Calculated results with some random noise added

monoclinic HfO2, substitutional In on the Hf sublattice paired with the O vacancy / approximate HSE06 / energy released by the reaction In_Hf(-1) + v_O(-1) → In_Hf–v_O(-2) 1 eV
bulk hexagonal BN, C substituting for N paired with C at a site normally held by N at nearest-neighbour distance / approximate HSE06 / association energy for C_N(-1) + C_N(0) → C_N–C_N(-1) 0.51 eV
zinc-blende GaAs, Ga-on-As substitution directly beside substitutional Be on the Ga site / approximate HSE06 / binding energy at E_F = the conduction band's bottom -1.03 eV
β-Ga2O3, H atom at an interstitial site beside substitutional Sn on the Ga sublattice / approximate HSE06 / binding energy (Fermi level at the conduction band's bottom) -0.32 eV
α-Al2O3, single Mg atom replacing Al with F substituting for O as its nearest neighbour / approximate HSE06 / complex binding energy, F_O(+1) + Mg_Al(-1) → F_O–Mg_Al(0) 0.29 eV
silicon, one F atom in an interstitial position next to an empty Si lattice site / approximate HSE06 / binding energy for E_F pinned at the valence band's top 2.12 eV
monoclinic ZrO2, F interstitial beside a N_O substitution / approximate HSE06 (remark: N_O–F_i can rearrange into a lower defect; F_i can rearrange into a lower defect) / binding energy of the complex formed via N_O(-1) + F_i(-1) → N_O–F_i(-2) 0.13 eV
4H-SiC, C_Si-F_C complex / approximate HSE06 / pair binding energy (C_Si(0) + F_C(-1) + 2 e⁻ → C_Si–F_C(-3)) 2.68 eV
diamond-cubic Ge (Fd-3m), complex of C substituting for Ge and P in place of one Ge atom / approximate HSE06 / binding energy of the -1 complex 0.04 eV
wurtzite GaN, first-neighbour pair formed by the C-on-N substitution and Mn at a site normally held by Ga / approximate HSE06 / binding energy when E_F lies at mid-gap 0.49 eV
Hf0.5Zr0.5O2 in hafnia's polar orthorhombic form, with Hf and Zr in alternate (001) planes, Al_Zr-N_O complex / approximate HSE06 (remark: the host may rearrange around Al_Zr–N_O(+4); the host may rearrange around N_O(+5); N_O(+5) may not be converged) / complex binding energy, Al_Zr(-1) + N_O(+5) → Al_Zr–N_O(+4) 2.9 eV
beta-Si3N4, Si monovacancy adjacent to C substituting for Si / approximate HSE06 (remark: C_Si–v_Si(-4) may not be converged; C_Si–v_Si can rearrange into a lower defect; v_Si(-4) may not be converged; v_Si can rearrange into a lower defect) / binding energy (positive if they attract) (C_Si(0) + v_Si(-4) → C_Si–v_Si(-4)) 0.26 eV